ML-r2SCAN meta-GGA gives Au in Ru at 500 K a free energy of grain boundary segregation of -0.7 eV.